## cubic scandium carbide (Sc$_{4}$C$_{3}$) (space group No. 220), Mg incorporated on the Sc sublattice (MgSc)
ML-DD-RSH-CAM results
remark: further charges may be stable
transition level above valence band (0/-1): 0.0 eV

## tetragonal ScTiAl$_{4}$SiB$_{2}$ (space group No. 99)
ML-r²SCAN results
shear modulus: 98 GPa

## monoclinic SrAl$_{4}$O$_{7}$(110) on a rock-salt MgO(100) substrate
ML-r2SCAN+rVV10 results
remark: this method failed a lab check
work of separation: 1.4 J/m²

## TaNbN (space group P-3m1)
ML-r²SCAN results
mean linear thermal expansion at 300 K: 5 ppm/K

## R-3m Bi(0001) on I41/amd YPO4(100), fit 2
ML-r2SCAN+rVV10 with HSE06 band edges results
remark: this method failed a lab check
electron barrier: 3.3 eV

## YZn$_{3}$ contact to AlN(0001)
ML-r2SCAN with HSE06 band edges results
remark: this method failed a lab check
electron barrier: 2.5 eV

## SiGe (Ge content 53.125%)/GaAs interface (substrate: GaAs(001))
ML-HSE06 + SOC results
remark: this method failed a lab check
hole barrier from the first layer into the second: 0.2 eV

## rhombohedral KLaO$_{2}$(10$\bar{1}$4)/orthorhombic SiS$_{2}$(010)
ML-r2SCAN+rVV10 with HSE06 band edges results
valence offset (film less substrate): 2.0 eV

## orthorhombic Sr$_{2}$ZnAsP (space group No. 59)
ML-r2SCAN+rVV10 results
mean electron mass: 0.4 electron masses

## tetragonal barium copper lanthanum telluride (BaCu$_{3}$LaTe$_{2}$) (space group No. 123), (113)-oriented surface
ML-r²SCAN results
work function: 3.0 eV

## orthorhombic lithium beryllium sulfide (Li$_{2}$BeS$_{2}$) (space group No. 72)
ML-r²SCAN results
shear modulus: 30 GPa

## NbN contact to AlP(001)
ML-r2SCAN with HSE06 band edges results
remark: this method failed a lab check
electron barrier: 0.8 eV

## Pt(001) coating on Mo-terminated A15-type Mo$_{3}$Si(110)
ML-r2SCAN+rVV10 results
remark: this method failed a lab check
work of separation: 5.4 J/m²

## non-crystalline V$_{19}$Si$_{16}$S$_{65}$
ML-r2SCAN+rVV10 results
remark: a learned potential made the glass
Young's modulus: 24 GPa

## amorphous SiO$_{2}$/HfO$_{2}$ interface modified by an oxide layer of 75 at.% Ra and 25 at.% Nd on a cation basis
ML-r²SCAN results
remark: a learned potential made the glass; this method failed a lab check; the HfO2 is largely crystalline
threshold shift: -1.00 V

## hexagonal Ru-Ni compound RuNi$_{5}$ (space group No. 189)
ML-r²SCAN results
bulk modulus: 229 GPa

## orthorhombic zirconium tin sulfide (ZrSn$_{2}$S$_{4}$) (space group No. 55), (100)-oriented surface
ML-r2SCAN+rVV10 results
surface energy: 0.2 J/m²

## rhombohedral Sr$_{6}$GeIr$_{4}$Pd (space group No. 148), (10$\bar{1}$1)-oriented surface
an ML model of the study of adsorption in HSE06+D4 (starting from r2SCAN's structures) results
adsorption energy of H by HSE06+D4: -0.9 eV

## La2Ni3 on 6H-SiC(000-1)
ML-r²SCAN results
interface energy: 0.9 J/m²

## orthorhombic C$_{9}$H$_{11}$N$_{3}$O$_{4}$ (space group No. 65)
ML-r²SCAN results
predicted band gap: 2.5 eV

## monoclinic rubidium scandium sulfide (Rb$_{3}$ScS$_{3}$) (space group No. 12), (010)-oriented surface
ML-r2SCAN+rVV10 results
surface energy: 0.3 J/m²

## monolayer GaSe on Cr(100)
ML-r2SCAN+rVV10 results
unrelaxed work of separation: 4.2 J/m²

## amorphous Mo64B11Ta14Co11
ML-r²SCAN results
remark: a learned potential made the glass; the modulus is about 15% above a fully relaxed glass's
Young's modulus: 181 GPa

## rock-salt CdO(100) with a δ-NbN(100) overlayer
ML-r2SCAN+rVV10 with HSE06 band edges results
remark: this method failed a lab check
electron barrier: -1.1 eV